Machine-learning estimates for real and hypothetical materials (not calculations)

We ran an ML model of the study of a defect (r2SCAN+rVV10, against HSE06's band edges) on a Si-on-P substitution in P2O5 [No. 11] (remark: further charges may be stable) and found that its energy of formation of the defect with the Fermi energy at the gap centre, in the growth limit that favours it is 0.5 eV.
When the (110) surface of Zn4SnSi4As6Te [I4mm] is calculated with ML-r²SCAN, the surface formation energy is 0.6 J m⁻².
We ran ML-r²SCAN on a CaMg2/H-terminated diamond(100) Schottky contact and found that its areal energy density of the interface is 0.9 J m⁻².
We ran ML-r2SCAN and HSE06 on InCu3As3Rh2O15 [No. 10] and found that its static dielectric constant κ is 11.
We ran ML-r2SCAN with HSE06 band edges on a vacancy on the Ag sublattice in stannite Ag2CdSnS4 (optimal growth conditions for forming the defect) (remark: further charges may be stable) and found that its formation energy (E_F = E_g/2) is 0.6 eV.
We ran ML-r2SCAN with HSE06's shift on non-crystalline Ga17Ge4Se59Si20 (remark: a learned potential made the glass; this method failed a lab check) and found that its estimated Tauc bandgap E_g is 1.9 eV.
We ran ML-r2SCAN+U on Sr2FeReO6 [No. 12] (remark: without LO-TO splitting) and found that its maximum zone-center phonon frequency (no LO-TO splitting) is 799 cm^-1.
We ran ML-HSE06 + spin-orbit coupling on In0.125Al0.4375Ga0.4375As/GaAs0.875Sb0.125 on AlP0.5625Sb0.4375(001) (remark: this method failed a lab check) and found that its ΔE_v (In0.125Al0.4375Ga0.4375As relative to GaAs0.875Sb0.125) is -0.4 eV.
We ran ML-r2SCAN+rVV10 on the (140) facet of Ti3Mn2OsP3 [No. 38] and found that its work function Φ is 4.2 eV.
When the (07-72) facet of KOs(PO4)2 [No. 148] is calculated with ML-r²SCAN, the E_vac − E_VBM is 6.7 eV.
We ran ML-GGA-PBEsol on LiSr2VO5 [No. 140] and found that its estimated energy band gap is 1.5 eV.
We ran ML-r2SCAN on a learned potential's paths on diffusion of interstitial Zr in Zr9Sc3Si4Pt2 [No. 147] (path: the easiest) and found that its diffusion barrier is 0.8 eV.
We ran ML-HSE on Tl2BaFe2O7 [No. 12] and found that its estimated energy band gap is 2.0 eV.
When PbCrO4 [C2/c] is calculated with ML-HSE, the estimated energy band gap is 2.8 eV.
We ran ML-r2SCAN+U and HSE06 on Co2V2O7 [P21/c] and found that its static dielectric constant κ is 9.
We ran ML-HSE06 + spin-orbit coupling on the junction between InxGa1−xN (x = 0.375) and GaN (substrate: GaN(0001)) (remark: this method failed a lab check) and found that its ΔE_v (In0.375Ga0.625N relative to GaN) is 0.4 eV.
When the (001) facet of Y21Sc3Al4Fe7Ge [No. 25] is calculated with ML-r²SCAN, the work function Φ is 3.0 eV.
We ran ML-r2SCAN+rVV10 with HSE06 band edges on Sn on Ga's site in In3GaAs4 [P-43m] (remark: further charges may be stable) and found that its (-1/0) CTL above the VBM is 1.1 eV.
We ran ML-r2SCAN+U on Au3Cr7O12 [No. 189] and found that its B_0 is 180 GPa.
We ran ML-HSE on CaAlAg15F24 [Fdd2] and found that its estimated energy band gap is 0.2 eV.
We ran ML-r²SCAN on Sr2LaTaO6 [No. 12] (remark: without LO-TO splitting) and found that its maximum zone-center phonon frequency (no LO-TO splitting) is 778 cm^-1.
We ran ML-r²SCAN on the (0001) surface of Ti2MoN4 [P-3m1] and found that its work function Φ is 6.9 eV.
When non-crystalline Ge18Sb23Se51Te8 is calculated with ML-HSE (remark: a learned potential made the glass), the estimated E_g excluding tail states is 1.9 eV.
We ran ML-r2SCAN with HSE06 band edges on a Ti2AlC/F-terminated diamond(110) Schottky contact (remark: this method failed a lab check) and found that its n-type Schottky barrier is 1.4 eV.